# Approximate values from a learned model for materials that may not exist (not calculations)

Calculations on orthorhombic Ca3Pt2Ag (Cmmm, no. 65) with ML-r2SCAN yield an energy of formation of -0.73 eV per atom.